Rough figures, taken from calculations and perturbed at random

approximate HSE06 hybrid DFT run on wurtzite AlN (space group P63mc), C on N's site next to Ca on Al's site finished: binding energy (positive if they attract) (C_N(0) + Ca_Al(0) → C_N–Ca_Al(0)) = 0.94 eV
approximate HSE06 hybrid DFT run on monoclinic Ga₂O₃, hafnium–nitrogen defect pair (Hf_Ga–N_O) finished: binding energy (positive if they attract) (Hf_Ga(+1) + N_O(+1) → Hf_Ga–N_O(+2)) = -0.89 eV